ML estimates for materials that may not exist (not calculations).

ML-r²SCAN gives a neutral vacant As site in As4Au2TbY3 [No. 194] (As-rich conditions) a formation enthalpy of 3.10 eV. ML-r2SCAN+rVV10 predicts that non-crystalline hafnium aluminum oxynitride (Hf0.56Al0.44O0.729N0.701) (remark: a learned potential made the glass) has a formation energy of -2.51 eV atom⁻¹. ML-r²SCAN predicts that a neutral vacant O site in InO8RbTi3 [No. 8] (O-rich conditions) has a formation enthalpy of 4.38 eV. ML-r2SCAN+rVV10 predicts that non-crystalline Mg0.42Zr0.33Hf0.25O1.58 (remark: a learned potential made the glass) has a formation energy of -3.43 eV atom⁻¹. ML-GGA-PBEsol gives FeNbNiPd5Te4 [No. 10] an electrical resistivity at 300 K of 75 uOhm cm. ML-r2SCAN+rVV10 predicts that bilayer Ti2Se (remark: this method failed a lab check) has a work of separation W_sep of 0.481 J/m2. ML-r2SCAN with HSE06 band edges predicts that Zr/Ge(111) (remark: this method failed a lab check) has a φBn of 0.48 eV. ML-r2SCAN+rVV10 with HSE06 band edges gives the Bi(01-12)–1L-PdS2 interface (remark: this method failed a lab check) a φBn of 0.46 eV. ML-r²SCAN gives La4Pd3Si [No. 25] a ΔHf of -0.81 eV atom⁻¹. ML-HSE gives ordered Ge0.75Si0.25Te [No. 221] an estimated band gap of 0.00 eV. ML-r²SCAN predicts that Tm2TeO6 [P42/mnm] has an ε_inf of 3.79. ML-GGA-PBEsol gives Al7Cu21Pt3Sc [No. 156] an estimated band gap of 0.00 eV. ML-r2SCAN+rVV10 with HSE06 band edges gives an Y5Si3(10-10)/Ge(100) Schottky contact (remark: this method failed a lab check) a φBn of 0.54 eV. ML-r²SCAN gives Sb3ScTe6 [No. 2] a lattice contribution to the thermal conductivity at 300 K (directional average, single isotope per element, r2SCAN + BTE) of 0.87 W/(m K). ML-r2SCAN+rVV10, averaged at 300 K predicts that CuH4O4Rb [No. 52] has a mean hole effective mass mh* of 9.4 m_0. ML-r²SCAN predicts that Nb3O19P3Ti2 [No. 189] has an effective mass of a hole (m*h) of 4.7 m_0.